crystalline HfWN2 on amorphous HfO2 / ML-r²SCAN (remark: a learned potential made the glass) / unrelaxed W_sep 1.46 J/m2
Sn3Mg/a-HfO2 interface / ML-r²SCAN (remark: a learned potential made the glass) / unrelaxed W_sep 1.40 J/m2
BeNb/a-Al2O3 interface, interfacial oxygen 4.5 nm⁻² / ML-r²SCAN (remark: a learned potential made the glass) / unrelaxed W_sep 2.48 J/m2
crystalline Nb3Re/a-HfO2 interface / ML-r²SCAN (remark: a learned potential made the glass) / unrelaxed W_sep 3.21 J/m2